- Ca (111) coating on TiC (110): ML-r²SCAN+rVV10 (remark: this method failed a lab check) work of separation (WoS) 2.90 J m⁻²
- V (110) coating on WO₃ (001): ML-r²SCAN+rVV10 (remark: this method failed a lab check) work of separation (WoS) 3.16 J m⁻²